Provenance: each value below was estimated by a machine-learned model emulating the named method, and none was calculated or measured. Some random noise has been added.

For the segregation energy (minimum dopant energy over interface sites minus its energy within the semiconductor) of an interstitial Cl atom at the buried interface of Zn-covered SiGe(001) (remark: an idealized interface), ML-estimated r2SCAN yields -3.7 eV.
Using ML-estimated r2SCAN, we find that the relaxed work of adhesion for the Mo(110)/LaAlO3(10-10) (rhombohedral perovskite structure) junction incorporating Si at an areal density of 2.9 nm^-2 (remark: not checked against measurements) is about 0.82 J/m².
Within the ML-estimated r2SCAN approximation, the segregation energy (energy change on moving the dopant from inside the semiconductor to its most stable interface site) for the ScSi/SiGe(001) heterointerface hosting one As atom in place of a host Si atom (remark: an idealized interface) takes the value -1.7 eV.
Q: What is the ML-estimated HSE06 interstitial detachment energy (cost of moving the added interstitial far from the cluster, all species neutral) for the Zr_i defect bound to a vacancy decorated with three B on adjacent substitutional sites in Ge (Fd-3m)? A: 4.69 eV.
The value we adopt for the ML-estimated HSE06 total binding energy (neutral cluster relative to all its separate neutral parts, positive if bound) of a dopant-vacancy complex of composition As2SiV in Ge is 3.08 eV.
For a pair of adjacent defects in Si3N4 comprising one Se atom in place of a host N atom and an interstitial Li atom, the ML-estimated HSE06 pairing energy (isolated neutral defects minus neutral pair, positive if bound) is 0.48 eV.
For the Pt(111)/SnO2(101) (rutile structure) boundary decorated with 1.2e15 atoms/cm² of H (remark: this method failed a lab check: a work of adhesion's change between two substrates), we find the ML-estimated r2SCAN+rVV10 relaxed work of adhesion to be 0.90 J/m2.
Note that the ML-estimated r2SCAN+rVV10 relaxed work of separation (cost per unit area of detaching the film, with the impurity on the more favourable face) for In(101) on Hf-ended orthorhombic perovskite-type SrHfO3(101) with 0.79 ML of Ti trapped beneath the film (remark: this method failed a lab check: a work of adhesion's change between two substrates) is 1.8 J/m².
The ML-estimated r2SCAN functional places the work of adhesion (energy per area to part the interface into relaxed surfaces, leaving the impurity where the energy is lower) for a film of Ca(111) on Ti-ended 211 MAX-type Ti2AlC(0001) with O at 0.57 monolayer coverage at the interface (remark: not checked against measurements) at 1.8 J/m2.
For a system consisting of one B atom in an interstitial position at an interface site in the NbCrN/Si(001) stack (remark: an idealized interface), the ML-estimated r2SCAN segregation energy (energy change on moving the dopant from inside the semiconductor to its most stable interface site) is -4.2 eV.
Next is an extra Ti atom between lattice sites added to the vacancy-centred Be4V cluster in germanium (remark: all defects neutral), where ML-estimated HSE06 puts the stepwise interstitial binding energy at 1.8 eV.
